Likewise, Ir0.6566V0.0134Se2 possesses an ML-estimated melting temperature T_m of 1496 K.